ordered Rb0.5K0.5InBr2 (space group P2/m)
functional: ML-r2SCAN+rVV10
me*: 0.47 m₀

Li2LaInSe4 (space group I-42m)
functional: ML-r²SCAN
modulus of rigidity (G): 20.9 GPa

non-crystalline S0.91Sb0.05Si0.04
functional: ML-r2SCAN+D3
remark: a learned potential made the glass
energy of formation: -0.05 eV/atom

W(110) on Nb2C(0001) (anti-CdI2 structure)
functional: ML-r2SCAN+rVV10
remark: this method failed a lab check
separation work: 5.87 J m-2

In0.0625Al0.75Ga0.1875N/In0.1875Al0.3125Ga0.5N on Al0.25Ga0.75N(0001)
functional: ML-HSE06 + spin-orbit coupling
remark: this method failed a lab check
conduction band offset Ec(In0.1875Al0.3125Ga0.5N) − Ec(In0.0625Al0.75Ga0.1875N): -0.88 eV

non-crystalline Ge0.44Y0.3Ta0.26O1.98
functional: ML-r²SCAN
remark: a learned potential made the glass
energy of formation: -2.81 eV/atom

La3Ni2B2N3 (space group I4/mmm), (001) surface
functional: an ML model of the study of adsorption in HSE06+D4 (starting from r2SCAN+rVV10's structures)
energy of adsorption of hydrogen from D4-corrected HSE06: -0.32 eV

Na2Er2B2SeO10 (space group P2_1/c)
functional: ML-r²SCAN
electronic part of the relative permittivity (εel): 3.20

amorphous Ge40As21S32Se7
functional: an ML model of a learned potential
mass density (ρ): 3.96 g/cm3

CdSSe (Se fraction 0.625)/Al0.5625Ga0.4375As0.375Sb0.625 heterojunction, pseudomorphic on InP(001)
functional: ML-HSE06 + spin-orbit coupling
remark: this method failed a lab check
valence band offset Ev(CdS0.375Se0.625) − Ev(Al0.5625Ga0.4375As0.375Sb0.625): -1.30 eV

ZrIrB (space group P-62m)
functional: ML-r²SCAN
modulus of rigidity (G): 142 GPa

Zr35Mn2Al21MoC9 (space group Ibam)
functional: ML-r²SCAN
compression modulus: 126 GPa

amorphous Si55La35Ca10 oxide
functional: ML-r2SCAN+rVV10
remark: a learned potential made the glass
mass density (ρ): 4.10 g/cm3

Sr3AlP3 (space group Cmce), ruthenium dopant on an aluminum site, at the defect's most favorable μ limit
functional: ML-r2SCAN+rVV10 with HSE06 band edges
remark: further charges may be stable
formation energy with the Fermi level at midgap: 1.49 eV

Ir (space group Fm-3m), single silver impurity atom
functional: ML-r²SCAN
enthalpy of dissolution of the solute from its elemental form: 1.61 eV

AcNdBi2O8 (space group R-3m)
functional: ML-HSE06
remark: 4f levels left out
estimated E_gap: 2.47 eV

Ga3Mg on amorphous SiO2
functional: ML-r²SCAN
remark: a learned potential made the glass; this method failed a lab check
effective work function of the metal on the dielectric: 3.63 eV

ZrSb2O7 (space group C2/c)
functional: ML-r²SCAN
compression modulus: 165 GPa

CdAg2GeS2O2 (space group R3)
functional: ML-r2SCAN+rVV10
formation energy: -0.75 eV/atom

non-crystalline La0.43Si0.33Al0.24O1.66
functional: ML-r²SCAN
remark: a learned potential made the glass
energy of formation: -3.37 eV/atom

Ti8Sn3N4 (space group R-3m)
functional: ML-r²SCAN
formation energy: -1.21 eV/atom

PtCu (space group Pnma), (011)-oriented surface
functional: ML-r²SCAN
E_vac − EF: 5.14 eV

Cd3In2Ga4O12 (space group P2_1)
functional: ML-r²SCAN
remark: without LO-TO splitting
highest-frequency Γ mode without LO–TO splitting: 727 cm⁻¹

Th2Sc4Co2Te3Pd5 (space group P-3m1), interchange of one Sc atom and one Co atom, charge: 0
functional: ML-r²SCAN
antisite pair formation energy (nearby sites): 1.66 eV

SbP3Te6 (space group P6_3/m)
functional: ML-HSE06
estimated E_gap: 0.90 eV

β-Al1.5In0.5O3/β-Al1.5Ga0.5O3 on β-Al0.75Ga1.25O3(010)
functional: an ML model of a dielectric-dependent hybrid + spin-orbit coupling
remark: this method failed a lab check
conduction band offset Ec(β-Al1.5Ga0.5O3) − Ec(β-Al1.5In0.5O3): 0.78 eV

YPd3 (100) contact on YCuO2 (11-20)
functional: ML-r2SCAN+rVV10 with HSE06 band edges
remark: this method failed a lab check
ΦBn: 1.68 eV

Co3CaH (space group Pm-3m)
functional: ML-r²SCAN
formation energy: 0.08 eV/atom

Mo3Ge/AlGaN2 (000-1) interface
functional: ML-r²SCAN
interfacial energy: 1.81 J m-2

Rb3TlF4 (space group R3m)
functional: ML-r²SCAN
me*: 0.95 m₀

Rb3LaPr2W6O24 (space group P-1), neutral oxygen vacancy, O-rich conditions
functional: ML-r²SCAN
defect formation energy: 4.98 eV

monolayer PtSe2 on TiSe2
functional: ML-r2SCAN+rVV10
Wad (unrelaxed): 0.28 J m-2